# Approximate values from a learned model for known or invented materials (not first-principles results)

formula, space group, functional, photon energy at which the direct absorption coefficient reaches 10 μm⁻¹ [eV]
Ag1 Ba2 H4 K1 Rb1 Tl1, C2, ML-r²SCAN+rVV10 shifted to the HSE06 gap, 1.65
CsAgNpO3, Cmcm, ML-r²SCAN+rVV10 shifted to the HSE06 gap, 3.36